# ML estimates for possibly hypothetical materials (not simulated directly)

We ran ML-r2SCAN+rVV10 on a Pt (001)/fluorite-type CaF2 (110) stack and found that its spacing is 2.49 Å.
We ran ML-r2SCAN+rVV10 on an Ag (001)/shcherbinaite-type V2O5 (001) stack and found that its spacing is 1.73 Å.
When a Ce (001)/ruthenium diboride-type RuB2 (110) stack is calculated with ML-r2SCAN+rVV10, the spacing is 2.02 Å.
When a Na (110)/fluorite-type SrF2 (111) stack is calculated with ML-r2SCAN+rVV10, the spacing is 2.49 Å.
We ran ML-r2SCAN+rVV10 on a W (110)/A-type sesquioxide-type La2O3 (0001) stack and found that its spacing is 1.65 Å.
We ran ML-r2SCAN+rVV10 on an Ir (111)/rock salt-type NbN (001) stack and found that its spacing is 2.23 Å.
We ran ML-r2SCAN+rVV10 on Ce(111) on Al2O3(11−20) (corundum structure) and found that its spacing is 1.85 Å.
When a Sb (0001)/Al-terminated 211 MAX-type Ti2AlC (0001) stack is calculated with ML-r2SCAN+rVV10, the spacing is 2.48 Å.